Properties predicted by machine learning for materials that may not exist (not calculations):

With ML-r2SCAN meta-GGA, we obtain for O6TeW (R-3) a predicted energy gap including spin-orbit interaction of 2.4 eV. Calculations on the manganese tin oxide MnSnO4 (Cm) with ML-r2SCAN meta-GGA yield a predicted energy gap including spin-orbit interaction of 1.3 eV.